Neural-network predictions for real and hypothetical materials (not simulated directly).

## P-6m2 WC(10-10) on Fm-3m K2Te(110), fit 2
ML-r2SCAN+rVV10 results
interfacial dipole: 2.84 eV

## Zr3HCN5 (P-1)
ML-r2SCAN shifted to the HSE06 gap results
estimated optical absorption onset relative to E_g: 0.395 eV

## YGa2BiO8 (Pmma)
ML-HSE06 results
cell volume per atom: 11.7 Å3/atom

## Al₃BrLi₄O₁₂Si₃ (P1, No. 1)
ML-r2SCAN results
energy separation to the next conduction band: 2.00 eV

## MoCo2 (P63/mmc)
ML-r2SCAN results
R at the reflectance dip: 58.5 %

## O₅SeTa (P1, No. 1), T/K = 300
ML-r2SCAN results
κ_lat (grain size 100 nm): 1.69 W/(m·K)

## B₂CaO₅Sr (P2₁/c, No. 14), T/K = 300
ML-r2SCAN results
median τ_ph (heat carriers): 5.4 ps

## Ge₃PSe₃Y₈ (R3̄m, No. 166)
ML-r2SCAN results
Poisson's ratio: 0.222

## FeP₄Si₆ (P1, No. 1)
ML-r2SCAN shifted to the HSE06 gap results
ideal solar conversion efficiency of a 0.5 micron thick PV cell without phonon-assisted absorption: 19.5 %

## B₄Cr₃O₁₂Sc (R32, No. 155)
ML-r2SCAN+U results
⟨ω_ph⟩: 564 1/cm

## BrC₁₃F₁₁O₅ (P1̄, No. 2)
ML-r2SCAN+rVV10 results
energy separation between the two highest valence bands: 0.105 eV

## ZnCoSe3O8 (C2)
ML-r2SCAN+U shifted to the HSE06 gap results
α at 589 nm (direct transitions only): 0.0 per μm